Mn5Ir3O12 (space group P-62m), Mn and Ir on each other's sites, charge: 0 by ML-DFT-r2SCAN -> energy to exchange two nearby atoms 0.39 eV
Mo<sub>4</sub>NaKO<sub>10</sub> (space group I4mm, No. 107) by ML-DFT (LDA) -> bulk modulus 215 GPa
Ru<sub>2</sub>Ni<sub>12</sub>Co<sub>5</sub>Mn<sub>5</sub> (space group Cmmm, No. 65) by ML-DFT-r2SCAN -> plasma frequency 4.12 eV
amorphous In50Sr29Sn21 oxide by ML-DFT-r2SCAN (remark: a learned potential made the glass) -> static dielectric constant 14.6